Mn2Ca11S12 [C2/c] by ML-r2SCAN -> K_0 61 GPa